Surrogate-model predictions

With surrogate r2SCAN+rVV10, we obtain for P-3m1 CaMg2Bi2(10-11) on P-3m1 MgBe2N2(10-11) an interfacial work of separation of 0.47 J/m^2.
With surrogate r2SCAN+rVV10, we obtain for the Ir (001)/KMgF3 (110) interface (remark: this method failed a lab check: a work of adhesion's change between two substrates) an interfacial work of separation of 0.71 J/m^2.
Calculations on AlB2 (0001) grown on Sr4As2O (101) with surrogate r2SCAN+rVV10 (remark: this method failed a lab check: work of separation) yield an interfacial work of separation of 1.12 J/m^2.
Calculations on HfH2 (101) grown on BeTe (100) with surrogate r2SCAN+rVV10 (remark: this method failed a lab check: work of separation) yield an interfacial work of separation of 1.26 J/m^2.
Calculations on hexagonal CdSe (10-10) grown on AuBr (001) with surrogate r2SCAN+rVV10 yield an interfacial work of separation of 0.23 J/m^2.
Calculations on P4/mmm MnIr(112) on P63mc ZnO(11-20) with surrogate r2SCAN+rVV10 (remark: this method failed a lab check: work of separation) yield an interfacial work of separation of 2.11 J/m^2.
Calculations on P63/mmc VP(10-10) on Fd-3m Ge(110) with surrogate r2SCAN+rVV10 (remark: this method failed a lab check: work of separation) yield an interfacial work of separation of 1.72 J/m^2.
Calculations on ScGe (001) grown on Cs2O (10-14) with surrogate r2SCAN+rVV10 (remark: this method failed a lab check: work of separation) yield an interfacial work of separation of 1.24 J/m^2.
With surrogate r2SCAN+rVV10, we obtain for Fm-3m VH2(110) on Fd-3m Ge(110) (remark: this method failed a lab check: work of separation) an interfacial work of separation of 2.19 J/m^2.
Calculations on Fm-3m CdF2(111) on Fm-3m LiBr(100) with surrogate r2SCAN+rVV10 yield an interfacial work of separation of 0.4 J/m^2.
With surrogate r2SCAN+rVV10, we obtain for R-3m As(0001) on Fm-3m CdO(100) (remark: this method failed a lab check: work of separation) an interfacial work of separation of 0.57 J/m^2.
With surrogate r2SCAN+rVV10, we obtain for the Bi (0001)/WSi2 (110) interface (remark: this method has passed no lab check, and failed one on pairs that react) an interfacial work of separation of 1.2 J/m^2.
With surrogate r2SCAN+rVV10, we obtain for I4/mcm CuAl2(211) on P63/mmc Nb4AlC3(0001) an interfacial work of separation of 3.89 J/m^2.
Calculations on Pnma NiGe(001) on Cmc21 BaZnF4(010) with surrogate r2SCAN+rVV10 (remark: this method failed a lab check: work of separation) yield an interfacial work of separation of 0.38 J/m^2.
Calculations on Ca3WO6 (10-1) grown on YScO3 (100) with surrogate r2SCAN+rVV10 yield an interfacial work of separation of 1.91 J/m^2.
With surrogate r2SCAN+rVV10, we obtain for NbO (100) grown on SrO (100) (remark: this method failed a lab check: work of separation) an interfacial work of separation of 1.01 J/m^2.
With surrogate r2SCAN+rVV10, we obtain for ErAs (100) grown on MoC (10-10) an interfacial work of separation of 2.32 J/m^2.
Calculations on Os (0001) grown on ScB12 (110) with surrogate r2SCAN+rVV10 yield an interfacial work of separation of 4.86 J/m^2.
With surrogate r2SCAN+rVV10, we obtain for the Ni (001)/corundum-structured Ga2O3 (0001) interface (remark: this method failed a lab check: a work of adhesion's change between two substrates) an interfacial work of separation of 1.85 J/m^2.
With surrogate r2SCAN+rVV10, we obtain for YbPd (110) grown on Ba4Ta2O9 (10-10) (remark: this method failed a lab check: work of separation) an interfacial work of separation of 0.88 J/m^2.
Calculations on Pnma Pt2Ge3(001) on Fm-3m Co2FeAl(111) with surrogate r2SCAN+rVV10 yield an interfacial work of separation of 3.64 J/m^2.
With surrogate r2SCAN+rVV10, we obtain for MnPt (101) grown on CoSn2 (110) an interfacial work of separation of 2.73 J/m^2.
Calculations on PdGa (110) grown on Sn (110) with surrogate r2SCAN+rVV10 yield an interfacial work of separation of 2.09 J/m^2.
Calculations on Ni3Se2 (10-11) grown on RbDyO2 (0001) with surrogate r2SCAN+rVV10 (remark: this method failed a lab check: work of separation) yield an interfacial work of separation of 0.33 J/m^2.
Calculations on Ag (100) grown on ZrRu (110) with surrogate r2SCAN+rVV10 yield an interfacial work of separation of 2.79 J/m^2.
Calculations on SmRh (100) grown on NaF (100) with surrogate r2SCAN+rVV10 (remark: this method failed a lab check: work of separation) yield an interfacial work of separation of 0.72 J/m^2.
With surrogate r2SCAN+rVV10, we obtain for LiI (110) grown on Ag3PO4 (110) an interfacial work of separation of 0.72 J/m^2.
Calculations on P4/mmm FePt(001) on P-3m1 Ag2F(10-10) with surrogate r2SCAN+rVV10 yield an interfacial work of separation of 2.27 J/m^2.
With surrogate r2SCAN+rVV10, we obtain for ErAs (100) grown on ScPO4 (110) (remark: this method failed a lab check: work of separation) an interfacial work of separation of 0.72 J/m^2.
With surrogate r2SCAN+rVV10, we obtain for MgBr2 (0001) grown on Sb2Te3 (0001) an interfacial work of separation of 0.2 J/m^2.
With surrogate r2SCAN+rVV10, we obtain for AlInN2 (010) [wurtzite (10-10)] grown on NiBr2 (0001) an interfacial work of separation of 0.4 J/m^2.
Calculations on c-BN (111)B grown on MgMoN2 (10-10) with surrogate r2SCAN+rVV10 yield an interfacial work of separation of 1.93 J/m^2.